Estimated by a model fitted to DFT

estimated HSE06 gives Ga substituting for Si beside substitutional Cu on the Si sublattice in 4H-SiC a binding energy (positive if they attract) (Cu_Si(0) + Ga_Si(0) → Cu_Si–Ga_Si(0)) of 0.22 eV.